- In15Ga15SnSb2 [P63mc]: ML-r2SCAN reflectance (650 nm) 83.3 %
- MoCoIr2 [I-4m2]: ML-r2SCAN reflectance (650 nm) 62.6 %
- Zr3Ti2MgN6 [C2/m]: ML-r2SCAN reflectance (650 nm) 71.5 %
- Ga4IrCu5 [P4/mmm]: ML-r2SCAN reflectance (650 nm) 69.1 %
- Ba6SbS4 [Cmcm]: ML-r2SCAN+rVV10 reflectance (650 nm) 16.1 %
- MnNi2Ir [P4/mmm]: ML-r2SCAN reflectance (650 nm) 60.3 %
- Ir9Zn3Al6Ti12Hf4 [Fmmm]: ML-r2SCAN reflectance (650 nm) 55.4 %
- La3RuIn [P21/m]: ML-r2SCAN reflectance (650 nm) 55.8 %